compound; theory; remark; Schottky barrier Φ_n [eV]
P6/mmm NbAu2(10-10) on F-43m InP(110); ML-r²SCAN+rVV10 with HSE06 band edges; this method failed a lab check; 0.41
Pd2B(010) [Pnnm] contact on Rb2Se(111) [Fm-3m], coincidence cell 2; ML-r²SCAN+rVV10 with HSE06 band edges; this method failed a lab check; 0.93
Fm-3m HfC(100) on F-43m GaSb(110); ML-r²SCAN+rVV10 with HSE06 band edges; this method failed a lab check; 0.46
TiAl3(001) [I4/mmm] contact on Li3TaO4(010) [C2/c]; ML-r²SCAN+rVV10 with HSE06 band edges; this method failed a lab check; 1.20
Cu3Au(100) [Pm-3m] contact on ZnSiAs2(100) [I-42d]; ML-r²SCAN+rVV10 with HSE06 band edges; this method failed a lab check; 1.23
IrO2(110) [P42/mnm] contact on NaHF2(01-12) [R-3m]; ML-r²SCAN+rVV10 with HSE06 band edges; this method failed a lab check; 3.86
Cu3Ge(001) [Pmmn] contact on Ag2ZnSiO4(010) [Pc]; ML-r²SCAN+rVV10 with HSE06 band edges; this method failed a lab check; 0.37
I4/mmm TaNi2(110) on C2/m Zn2V2O7(110); ML-r²SCAN+rVV10 with HSE06 band edges; this method failed a lab check; 0.36